{"formula": "tetragonal Ti2Pt2AlSb", "sg": "I-42d", "xc": "ML-r2SCAN meta-GGA", "r2SCAN gap without the coupling [eV]": 0.96}
{"formula": "monoclinic Ca2MnReO6", "sg": "P2_1/c", "xc": "ML-r2SCAN meta-GGA", "density [g/cm³]": 5.85}
{"formula": "monoclinic Zn17CdAl11", "sg": "Cm", "xc": "ML-r2SCAN meta-GGA", "volume [Å³/atom]": 15.6}
{"formula": "Ba2LaSbO6", "sg": "R-3", "case": "Se on Sb's site, in the growth that favours it most", "xc": "ML-r2SCAN with HSE06 band edges", "remark": "further charges may be stable", "formation energy with Fermi level at valence band top (charge +1) [eV]": -1.13}
{"formula": "triclinic Co7Ni7Sn4As12O48", "sg": "P-1", "xc": "ML-r2SCAN meta-GGA", "elastic constant (C44) [GPa]": 51.1}
{"formula": "tetragonal Ca2AlZn3Ge4", "sg": "P-4m2", "xc": "ML-r2SCAN meta-GGA", "interband ε2 (1.5 eV)": 12.6}
{"formula": "trigonal Mn2AsPOsRu", "sg": "P-31m", "xc": "ML-r2SCAN meta-GGA", "resistivity times mean free path along best axis [×10⁻¹⁶ Ω m²]": 19.4}
{"formula": "cubic LaRu2Zn", "sg": "Fm-3m", "xc": "ML-r2SCAN meta-GGA", "states at Fermi level [per eV per atom]": 0.86}
{"formula": "SiOsCN", "sg": "I4/mmm", "xc": "ML-r2SCAN meta-GGA", "states at the Fermi level [per eV per atom]": 0.312}
{"formula": "orthorhombic Sc3LaO6", "sg": "Cmc2_1", "xc": "ML-r2SCAN shifted to the HSE06 gap+SOC", "birefringence at 589 nm": 0.054}
{"formula": "cubic SiMo3O8", "sg": "Pm-3m", "xc": "ML-r2SCAN+U", "largest atomic moment [μB]": 1.14}
{"formula": "tetragonal BaY2LaPt", "sg": "P4/mmm", "xc": "ML-r2SCAN meta-GGA", "rms Fermi velocity [×10⁵ m/s]": 2.98}